Neural-network predictions for possibly hypothetical materials (not calculations).

ML-DFT (r2SCAN) run on MgCaGa4 [P6/mmm], (10-11) surface finished: work function = 3.70 eV
ML-r2SCAN+rVV10 run on AlCuTeSe [P2_1/c], (10-2) surface finished: ionization potential = 5.19 eV